a-SiO$_2$–Cu interface / ML-r2SCAN meta-GGA (remark: a learned potential made the glass; this method failed a lab check) / effective work function: 4.1 eV